Estimated by a model fitted to DFT

crystal	functional	separation work [J/m²]
P63/mmc AuSn(10-11) on Fm-3m Co2MnGa(110)	ML-r2SCAN+rVV10	2.38
hexagonal AlN(11-20) covered by α-Li2O(111)	ML-r2SCAN+rVV10	1.37